These calculated values have been blurred a little, so none is exact

zinc-blende ZnSe, interstitially diffusing P with charge -1 / approximate r2SCAN / migration energy (in all three dimensions): 0.74 eV
zircon, ZrSiO4, interstitial Ta atoms in charge state +2, unpaired electrons: 1 / approximate r2SCAN / migration barrier (along [0 0 1]): 0.68 eV
ZrO2, Ga_i in the +1 charge state, monoclinic / approximate HSE06 / migration enthalpy (along [1 0 1]): 2.99 eV
Sc2O3, interstitial N atom carrying total charge +3, bixbyite / approximate r2SCAN / migration barrier (in all three dimensions): 1.29 eV
tetragonal SrTiO3, Br_int in charge state +1 / approximate r2SCAN (remark: The lowest form's or the saddle's largest moves, in the smaller cell and then in HSE06, add up to over 0.8 Å, so HSE06's value is less sure) / diffusion barrier (in all three dimensions): 1.55 eV
HfO2 (Pca21), Ag migration by the interstitial mechanism, polar orthorhombic, charge 0, unpaired electrons: 1 / approximate r2SCAN / migration barrier (along [0 0 1]): 1.04 eV
wurtzite GaN, Al interstitial in charge state +3 / approximate r2SCAN / activation energy for migration (within the (0 0 1) plane): 1.54 eV
GaSb (F-43m), Fe_int in the +1 charge state, zinc-blende, unpaired electrons: 3 / approximate r2SCAN (remark: The search reached its limit of time before it had tried every likely hop, so a lower path is likelier than usual; The lowest form's or the saddle's largest moves, in the smaller cell and then in HSE06, add up to over 0.8 Å, so HSE06's value is less sure) / activation energy for migration (in all three dimensions): 0.43 eV